- MgRhSn [F-43m]: ML-r2SCAN incompressibility 98 GPa
- EuNi3H6 [No. 166]: ML-r2SCAN incompressibility 96 GPa